Hf5Ge3 on AlGaN2(10-10) / ML-r2SCAN with HSE06 band edges (remark: this method failed a lab check) / electron barrier: 1.46 eV
amorphous Si2Y2O7 on GaN / ML-r2SCAN with hybrid band edges (remark: a learned potential made the glass; this method failed a lab check) / electron barrier: 2.76 eV
trigonal LaSbSiO₆ in P-31c, Si–La antisite pair, charge: 0 / ML-r2SCAN / energy to exchange two nearby atoms: 6.45 eV
cubic Rh₂P(110) on top of cubic La₂Zr₂O₇(110) / ML-r2SCAN+rVV10 (remark: this method failed a lab check) / work of separation: 0.90 J/m²
crystalline W₃Ru/SiO₂ stack / ML-r2SCAN (remark: a learned potential made the glass; this method failed a lab check) / effective work function: 4.45 eV
hexagonal RbTlY₂S₄ in P-6m2, (11-23) face, from the bulk band edges / ML-r2SCAN+rVV10 / ionization potential: 4.55 eV
triclinic Si₂₀S₃₉ in P1 / ML-r2SCAN+rVV10 / bulk modulus: 23.3 GPa
cubic YTiPd₆ in Fm-3m / ML-r2SCAN / shear modulus: 75 GPa